Throughout this document, values are a machine-learned model's estimates of what the named functional would produce, not calculations or measurements. Some random noise has been added.

When an O–Al defect pair (O_i–Al_i) in c-boron nitride is treated with ML-predicted hybrid DFT (HSE06), the association energy (> 0 is attractive) for neutral defects is 4.2 eV.
For O-site C complexed with an Ag interstitial defect in bixbyite indium sesquioxide (No. 206), we find the ML-predicted hybrid DFT (HSE06) binding energy of the complex (neutral defects, positive means attraction) to be about 1.2 eV.
In this work, the bulk-to-interface segregation energy for the Hf4CuSi4/Si(001) interface with the Pt interstitial (remark: an idealized interface) at the ML-predicted DFT (r2SCAN) level is about -2.75 eV.
This section concerns a vacancy decorated with three Al and one S on adjacent substitutional sites in silicon, whose total binding energy (neutral cluster relative to all its separate neutral parts, positive if bound) in ML-predicted hybrid DFT (HSE06) is 6.0 eV.
In ML-predicted DFT (r2SCAN), the work of separation (relaxed, with the impurity staying on whichever surface gives the lower energy) associated with Mo(110) on BaO-terminated BaTiO3(001) (cubic perovskite structure) with 3.2 atoms of Ti per square nanometre trapped beneath the film (remark: not checked against measurements) is 1.22 J/m^2.
The ML-predicted hybrid DFT (HSE06) prediction for the binding energy of the added interstitial of interstitial Hf attached to a cluster of four Ge substituted next to a vacancy in elemental silicon-I (remark: all defects neutral) is 3.2 eV.
As for the Mo interstitial located at the Si(110)/Be5Au (relaxed from COD 1510596) boundary (remark: an idealized interface), the segregation energy (final minus initial energy as the dopant leaves the semiconductor interior for the best interface site) with ML-predicted DFT (r2SCAN) comes out at -1.61 eV.
For reference, the ML-predicted DFT (r2SCAN) separation energy per unit area (after relaxation, impurity kept on the side that minimizes the energy) for LiNbO3(11-20) (lithium niobate structure) covered first with F at 2.4 atoms per nm² and then with Cu(111) (remark: not checked against measurements) is 0.7 J/m^2.
Q: What is the ML-predicted hybrid DFT (HSE06) complex binding energy for neutral defects (energy cost of separating the pair) for La on C's site next to interstitial H in C (Fd-3m)? A: 4.3 eV.
With exchange and correlation described by ML-predicted hybrid DFT (HSE06), the incremental interstitial binding energy for the Hf_i defect added to a vacancy with one P on neighbouring lattice sites in diamond-cubic Ge (Fd-3m) (remark: all defects neutral) is 3.33 eV.
For a system consisting of Sb(0001) bonded to Al2O3(0001) (corundum structure) with 9.5 atoms/nm² of F in between (remark: this method failed a lab check: a work of adhesion's change between two substrates), the ML-predicted r²SCAN+rVV10 relaxed separation work (lower of the values for leaving the impurity on the film or on the substrate) is about 1.3 J/m^2.
The ML-predicted DFT (r2SCAN) prediction for the interfacial dopant segregation energy of Ga occupying one Si site located at the SiGe(110)/Mo3Ge boundary (remark: an idealized interface) is -0.4 eV.
With the ML-predicted DFT (r2SCAN) functional, the impurity-modified work of separation for the interface between Pd(001) and C-terminated WC(0001) (tungsten carbide structure) containing 2.3e14 atoms/cm² of F (remark: not checked against measurements) works out to 3.9 J/m^2.
According to ML-predicted hybrid DFT (HSE06), the binding energy (positive if they attract) (between neutral defects) for H on F's site next to interstitial Sc in CaF2 (Fm-3m) equals about 3.35 eV.
Within ML-predicted hybrid DFT (HSE06), the binding energy (positive if they attract) (between neutral defects) for an arsenic–tantalum defect pair ($\mathrm{As_{O}}$–$\mathrm{Ta_{i}}$) in tetragonal SrTiO$_{3}$ (I4/mcm) comes to 2.9 eV.
